Calculated results with some random noise added

approximate HSE06 predicts that the 1NN complex of a single H interstitial with an extra H atom between lattice sites in beta-Si3N4 has a binding energy of the neutral pair of 4.25 eV.